Crystal; Space group; Functional; Modulus of rigidity [GPa]
intermetallic Mg6Rh2Pt; C2/m; ML-r²SCAN; 39.3
yttrium scandium germanide Y3ScGe; Pmc21; ML-r²SCAN; 33.2
Pr2Mn3FePtO9; I41md; ML-r²SCAN+U; 52
Al2B2O; R-3m; ML-r²SCAN; 118